Rough figures, taken from calculations and perturbed at random

{"compound": "zinc blende GaSb", "space_group": "No. 216", "system": "vacancy-Te pair (V_Sb–Te_Sb)", "method": "approximate HSE06 hybrid DFT", "remark": "the host may rearrange around Te_Sb–v_Sb(+2); Te_Sb–v_Sb can rearrange into a lower defect; v_Sb can rearrange into a lower defect", "binding energy Eb ((Te_Sb-V_Sb)[2+] formed from Te_Sb[1+] + V_Sb[1+], positive means attraction) [eV]": 0.16}
{"compound": "3C-SiC", "system": "O-N pair (O_C–N_C)", "method": "approximate HSE06 hybrid DFT", "ε(1+/2+) − Ev [eV]": 2.11}
{"compound": "wurtzite AlN", "system": "vacancy-S pair (V_N–S_N)", "method": "approximate HSE06 hybrid DFT", "ε(1+/2+) − Ev [eV]": 3.25}
{"compound": "rock salt MgO", "system": "S–vacancy pair moving on the O sublattice, q=+2", "method": "approximate r2SCAN meta-GGA", "ΔEm for 3D migration [eV]": 2.71}
{"compound": "ferroelectric orthorhombic HfO₂", "system": "Si-N pair (Si_Hf–N_O)", "method": "approximate HSE06 hybrid DFT", "binding energy Eb (neutral defects, positive means attraction) [eV]": 0.51}
{"compound": "α-quartz SiO2", "space_group": "P3221", "system": "Hf on Si's site next to interstitial Na", "method": "approximate HSE06 hybrid DFT", "binding energy Eb (neutral defects, positive means attraction) [eV]": 0.53}
{"compound": "wurtzite GaN", "space_group": "No. 186", "system": "H-vacancy pair (Hᵢ–V_Ga)", "method": "approximate HSE06 hybrid DFT", "ε(2-/1-) − Ev [eV]": 2.08}
{"compound": "baddeleyite (ZrO₂)", "system": "vacancy-Ga pair (V_O–Ga_Zr)", "method": "approximate HSE06 hybrid DFT", "Ec − ε(3-/2-) [eV]": 0.19}
{"compound": "rutile (TiO₂)", "system": "vacancy-Al pair (V_O–Al_Ti)", "method": "approximate HSE06 hybrid DFT", "remark": "sensitive to the host's soft mode", "binding energy Eb (neutral defects, positive means attraction) [eV]": 2.68}
{"compound": "Si-I", "system": "Cl-Bi pair (Clᵢ–Bi_Si)", "method": "approximate HSE06 hybrid DFT", "remark": "Bi_Si–Cl_i(+2) is lower with its parts further apart", "binding energy Eb (Fermi energy at mid-gap, positive means attraction) [eV]": -0.19}
{"compound": "hexagonal La2O3", "space_group": "P-3m1", "system": "N on O's site next to Si on La's site", "method": "approximate HSE06 hybrid DFT", "ε(2+/3+) − Ev [eV]": 1.94}
{"compound": "zinc blende InP", "system": "Se–vacancy pair moving on the P sublattice, q=0", "method": "approximate r2SCAN meta-GGA", "ΔEm for 3D migration [eV]": 1.76}
{"compound": "α-Al2O3", "space_group": "R-3c", "system": "Si on Al's site next to a vacancy of Al", "method": "approximate HSE06 hybrid DFT", "remark": "Si_Al–v_Al(-4) may not be converged; Si_Al–v_Al can rearrange into a lower defect; v_Al can rearrange into a lower defect", "binding energy Eb ((Si_Al-V_Al)[4-] formed from Si_Al[1-] + V_Al[3-], positive means attraction) [eV]": -0.8}
{"compound": "hafnon (HfSiO₄)", "system": "H-B pair (Hᵢ–B_Si)", "method": "approximate HSE06 hybrid DFT", "binding energy Eb ((B_Si-Hᵢ)[0] formed from B_Si[1-] + Hᵢ[1+], positive means attraction) [eV]": 1.28}
{"compound": "C", "space_group": "No. 227", "system": "As-Al pair (As_C–Al_C)", "method": "approximate HSE06 hybrid DFT", "binding energy Eb ((Al_C-As_C)[1+] formed from Al_C[0] + As_C[1+], positive means attraction) [eV]": -0.1}
{"compound": "zinc blende ZnTe", "system": "As diffusing interstitially, q=-1", "method": "approximate r2SCAN meta-GGA", "ΔEm for 3D migration [eV]": 0.42}